- As2Ba3Ga4O23Ta4 (space group No. 15): ML-DFT (r2SCAN) bulk modulus 115 GPa